Task: estimate the ML-r2SCAN+rVV10 result for the (100) surface of Cd$_4$HgS$_5$ [I-4].
Answer: specific surface energy 0.6 J/m2

Task: estimate the ML-r²SCAN result for the (100) surface of Y11Ir4Tl9 [Cmmm].
Answer: specific surface energy 1.1 J/m2

Q: What does ML-r²SCAN give for the (02-21) surface of ErCr$_3$Cd$_2$S$_8$ [R-3m]?
A: The specific surface energy is 0.9 J/m2.

Q: What does ML-r2SCAN+rVV10 give for the (10-11) surface of Zr$_2$CO$_2$ [R-3m]?
A: The specific surface energy is 1.5 J/m2.

Q: What does ML-r2SCAN+rVV10 give for the (001) surface of ReLi$_2$Cl$_6$ [C2/m]?
A: The specific surface energy is 0.1 J/m2.

Task: estimate the ML-r²SCAN result for the (112) surface of Mn$_2$PdRhMg$_2$ [P-4m2].
Answer: specific surface energy 1.4 J/m2

Task: estimate the ML-r²SCAN result for the (102) surface of Zn$_2$AgTlS$_4$ [I-42m].
Answer: specific surface energy 0.4 J/m2

Q: What does ML-r²SCAN give for the (001) surface of Al$_6$PtLa [P4/mmm]?
A: The specific surface energy is 1.4 J/m2.

Task: estimate the ML-r²SCAN result for the (001) surface of SnCa$_2$O$_4$ [Pbca].
Answer: specific surface energy 1.0 J/m2

Q: What does ML-r²SCAN give for the (01-12) surface of InHf$_2$P [R3m]?
A: The specific surface energy is 1.4 J/m2.

Task: estimate the ML-r²SCAN result for the (201) surface of TiTa$_2$S [P4$_2$/n].
Answer: specific surface energy 1.9 J/m2

Task: estimate the ML-r²SCAN result for the (301) surface of Al$_4$V$_2$Sc [I4/mmm].
Answer: specific surface energy 1.9 J/m2